Estimates from a network trained on simulations for real and hypothetical materials (not calculations)

Q: What does an ML model of the study of adsorption in HSE06+D4 (starting from r2SCAN+rVV10's structures) give for the (110) surface of NbMo3 (Fm-3m)?
A: The energy of adsorption of CO from the D4-corrected HSE06 hybrid functional is -2.3 eV.

Task: estimate the ML-RPBE result for Pd₅PbSb (001) (I4/mmm, #139).
Answer: O adsorption energy (RPBE) 1.7 eV

Task: estimate the ML-DFT-r2SCAN result for ZrEu₃ (111) (Pm-3m, #221).
Answer: r²SCAN adsorption energy of H -0.9 eV

Q: What does ML-DFT-r2SCAN give for Mg₄Rh₆PtSe₆ (310) (Im-3m, #229)?
A: The DFT-r2SCAN H₂O adsorption energy is -0.8 eV.

Q: What does ML-RPBE give for CaPt₁₀Fe₁₈Zn₃ (210) (P4/mmm, #123)?
A: The H adsorption energy (RPBE) is -0.5 eV.

Q: What does an ML model of the study of adsorption in HSE06 (starting from r2SCAN's structures) give for NaAc₂Th₂InSi₂O₁₃ (100) (C2/c, #15)?
A: The ΔE_ads(HCOO) at the HSE06 level is -0.3 eV.

Q: What does an ML model of the study of adsorption in HSE06+D4 (starting from r2SCAN's structures) give for Y₂Ta₂Ru (110) (I4/mmm, #139)?
A: The HSE06-D4 Ead of H is -1.3 eV.

Q: What does ML-RPBE give for LiAuNiCu₃ (001) (C2, #5)?
A: The H adsorption energy (RPBE) is -0.3 eV.

Q: What does an ML model of the study of adsorption in HSE06+D4 (starting from r2SCAN's structures) give for the (0001) surface of ScV2In2C2 (P63/mmc)?
A: The HSE06-D4 Ead of O is 0.5 eV.

Q: What does ML-DFT-r2SCAN give for HfBeB (10-11) (P-6m2, #187)?
A: The r²SCAN adsorption energy of N is -2.7 eV.

Q: What does ML-RPBE give for Zr₂Ge₃ (111) (C222₁, #20)?
A: The N adsorption energy (RPBE) is -0.5 eV.

Task: estimate the ML model of the study of adsorption in HSE06+D4 (starting from r2SCAN's structures) result for CeMo₂Si₂B (110) (P4/mmm, #123).
Answer: HSE06-D4 Ead of Cl -2.3 eV